Q: What does ML-r2SCAN with HSE06's shift give for non-crystalline GeZnWOx (Ge:Zn:W = 65:27:8) (remark: a learned potential made the glass; this method failed a lab check)?
A: The estimated E_Tauc is 4.15 eV.

Q: What does ML-DFT (r2SCAN) give for Ba16SrLa3Ag4 [P4mm]?
A: The modulus of rigidity is 7.0 GPa.

Q: What does ML-r2SCAN+D4 give for GeSb4Se4 [P-3m1]?
A: The E_f is -0.16 eV per atom.

Task: estimate the ML-DFT (PBEsol) result for Zr2Ag [I4/mmm].
Answer: room-temperature resistivity 25.6 μΩ cm